# A fitted model's guesses for real and hypothetical materials

We ran ML-r2SCAN+rVV10 on F$_{12}$InK$_{2}$NaZn$_{4}$ in Imm2, #44 and found that its Young's modulus E is 77 GPa. We ran ML-r2SCAN+rVV10 on Ir$_{2}$O$_{7}$P$_{2}$Sb$_{2}$Se$_{2}$ in Pc, #7 and found that its Young's modulus E is 82 GPa. When F$_{7}$IrNa$_{3}$ in Cm, #8 is calculated with ML-r²SCAN, the Young's modulus E is 41.7 GPa. When HfTaFe2Co2 in C2/m is calculated with ML-r²SCAN, the Young's modulus E is 207 GPa. We ran ML-r2SCAN+rVV10 on ZrTiIn2Bi2Te10 in Ima2 and found that its Young's modulus E is 34.6 GPa. We ran ML-r²SCAN on K$_{7}$O$_{6}$V in P4$_{2}$/nnm, #134 and found that its Young's modulus E is 37.6 GPa. When Bi$_{3}$GeTe$_{2}$ in Fddd, #70 is calculated with ML-r2SCAN+rVV10, the Young's modulus E is 35.8 GPa. When Zn$_{5}$Zr in P6/mmm, #191 is calculated with ML-r²SCAN, the Young's modulus E is 157 GPa. We ran ML-r2SCAN+rVV10 on Al$_{2}$La$_{2}$Zr in Cmmm, #65 and found that its Young's modulus E is 87 GPa. We ran ML-r²SCAN on AuCuGaMgTe$_{4}$ in P2$_{1}$/m, #11 and found that its Young's modulus E is 33.3 GPa. We ran ML-r²SCAN on Ag$_{6}$Zn in R-3m, #166 and found that its Young's modulus E is 72 GPa. When Sr3ZrAu2N2 in Pmm2 is calculated with ML-r²SCAN, the Young's modulus E is 72 GPa.